Pd4KGd3Ta2V6O24 in No. 1 by ML-r²SCAN -> atomisation energy per atom 6.1 eV atom⁻¹